Machine-learning estimates, not calculations

ML-estimated HSE06 gives Mn on Hf's site next to interstitial vanadium (V, which isn't a vacancy) in monoclinic HfO2 (space group P21/c) a binding energy (positive if they attract) (Mn_Hf(+1) + vanadium_i(+3) → Mn_Hf–vanadium_i(+4)) of -0.31 eV.

ML-predicted HSE06 predicts that a complex of Lu in place of one B atom and a P_B substitution in h-BN (space group P63/mmc) (remark: shallow levels aren't counted) has a E(-1/-2) − E_VBM of 5.01 eV.